Estimated by a model fitted to DFT

crystal	theory	remark	result
P-3m1 PtTe2(0001)/Pnma PtSi(100) junction	ML-estimated r²SCAN+rVV10	-	separation work 0.99 J m⁻²
I4/mcm Nb5Ge3(110) on P42/nmc ZrO2(100)	ML-estimated r²SCAN+rVV10	this method failed a lab check: work of separation	separation work 2.19 J m⁻²
Fm-3m Co2FeAl(110) on Pm-3m YMg(100)	ML-estimated r²SCAN+rVV10	-	separation work 3.12 J m⁻²
Ccce AuSn4(001) on F-43m GaSb(110)	ML-estimated r²SCAN+rVV10	this method failed a lab check: work of separation	separation work 0.72 J m⁻²
Fm-3m Co(110)/R-3m Sr2NI(0001) junction	ML-estimated r²SCAN+rVV10	this method failed a lab check: work of separation	separation work 0.53 J m⁻²
Pt3Sn(111)/TaN-ended Ta2N(−12−11) stack	ML-estimated r²SCAN+rVV10	this method has passed no lab check, and failed one on pairs that react	ideal work of separation (W_sep) 3.87 J m⁻²
Pm-3m VIr3(111)/P6422 TaSi2(0001) junction	ML-estimated r²SCAN+rVV10	-	separation work 5.5 J m⁻²
Fm-3m NbN(100) on P-3m1 Er2O2Se(0001)	ML-estimated r²SCAN+rVV10	this method failed a lab check: work of separation	separation work 1.96 J m⁻²